Estimates for ideal, clean interfaces

1. hexagonal Pd2Ge(10-10)/hexagonal Co(10-10): ML-r2SCAN+rVV10 work of separation 3.28 J/m²
2. hexagonal Ti5Si3(10-10)/orthorhombic Sr2SnS4(100): ML-r2SCAN+rVV10 (remark: this method failed a lab check: work of separation) work of separation 2.44 J/m²
3. Sr(001) on BiOCl(001) (matlockite type): ML-r2SCAN+rVV10 (remark: this method failed a lab check: a work of adhesion's change between two substrates) work of separation 0.82 J/m²
4. rhombohedral ZnTiO3(10-14)/orthorhombic NaAlF4(010): ML-r2SCAN+rVV10 work of separation 0.55 J/m²
5. cubic YPd3(111)/fluorite CaF2(111): ML-r2SCAN+rVV10 (remark: this method failed a lab check: work of separation) work of separation 0.72 J/m²
6. Fm-3m Pd(110) on F-43m AlP(100): ML-r2SCAN+rVV10 (remark: this method failed a lab check: work of separation) work of separation 3.57 J/m²
7. Pb(111) on TiAl-terminated Ti3AlN(001) (antiperovskite type): ML-r2SCAN+rVV10 (remark: this method has passed no lab check, and failed one on pairs that react) work of separation 1.64 J/m²
8. fcc Pd(100)/fcc Al(100): ML-r2SCAN+rVV10 work of separation 5.56 J/m²